Machine-learning estimates, not calculations

At the ML-estimated r²SCAN+rVV10 level, hexagonal NbN(10-12) on an AuSn₄(001) substrate shows an interface separation energy of 2.9 J m⁻². At the ML-estimated r²SCAN+rVV10 level, BeS(110) on a cubic HfO₂(110) substrate shows an interface separation energy of 1.86 J m⁻².